ML-r2SCAN+rVV10 gives tetragonal GdOBr (space group P4/nmm) (at 300 K) a monoisotopic lattice thermal conductivity of 6 W m⁻¹ K⁻¹.
ML-r2SCAN+rVV10 gives La4N2S3 (space group C2/c) (at 300 K) a monoisotopic lattice thermal conductivity of 3.1 W m⁻¹ K⁻¹.
ML-r²SCAN predicts that CaTi(BO3)2 (space group R-3) has an average lattice thermal conductivity κ_L at 300 K without isotope scattering (Boltzmann transport equation, r2SCAN) of 9 W m⁻¹ K⁻¹.
ML-r²SCAN predicts that LiSrAlN2 (space group P21/c) (at 300 K) has a monoisotopic lattice thermal conductivity of 7 W m⁻¹ K⁻¹.
ML-r²SCAN predicts that orthorhombic SrBa₂O₃ (space group Pbcn) has an average lattice thermal conductivity κ_L at 300 K without isotope scattering (Boltzmann transport equation, r2SCAN) of 2.3 W m⁻¹ K⁻¹.
ML-r2SCAN+rVV10 predicts that BaCa2O3 (space group I4/mmm) (at 300 K) has a monoisotopic lattice thermal conductivity of 4 W m⁻¹ K⁻¹.
ML-r²SCAN gives Mg3Hg(SO4)4 (space group C2/c) (at 300 K) a monoisotopic lattice thermal conductivity of 1.8 W m⁻¹ K⁻¹.
ML-r2SCAN+rVV10 gives orthorhombic Ba₂SeS (space group Pmmn) (at 300 K) a monoisotopic lattice thermal conductivity of 5 W m⁻¹ K⁻¹.
ML-r2SCAN+U gives rhombohedral Mg₂Mn₅Zn₃F₃₀ (space group R3̄) (at 300 K) a monoisotopic lattice thermal conductivity of 3.1 W m⁻¹ K⁻¹.
ML-r²SCAN predicts that Mg9Sb2PN3 (space group P4/mmm) (at 300 K) has a monoisotopic lattice thermal conductivity of 6 W m⁻¹ K⁻¹.
ML-r²SCAN predicts that orthorhombic Ca₁₂CrMo₇O₃₆ (space group Pmn2₁) has an average lattice thermal conductivity κ_L at 300 K without isotope scattering (Boltzmann transport equation, r2SCAN) of 1.2 W m⁻¹ K⁻¹.
ML-r²SCAN predicts that SmYTe2Se (space group P23) (at 300 K) has a monoisotopic lattice thermal conductivity of 1.1 W m⁻¹ K⁻¹.
ML-r²SCAN gives monoclinic Au₂SiSe₃ (space group P2₁/c) (at 300 K) a monoisotopic lattice thermal conductivity of 0.9 W m⁻¹ K⁻¹.
ML-r²SCAN predicts that hexagonal NaScO₂ (space group P6₃/m) has an average lattice thermal conductivity κ_L at 300 K without isotope scattering (Boltzmann transport equation, r2SCAN) of 7 W m⁻¹ K⁻¹.
ML-r²SCAN gives trigonal CaSn₂S₃ (space group P3̄m1) an average lattice thermal conductivity κ_L at 300 K without isotope scattering (Boltzmann transport equation, r2SCAN) of 1.4 W m⁻¹ K⁻¹.
ML-r²SCAN predicts that monoclinic BaCd(O₂)₂ (space group P2₁/c) (at 300 K) has a monoisotopic lattice thermal conductivity of 2.3 W m⁻¹ K⁻¹.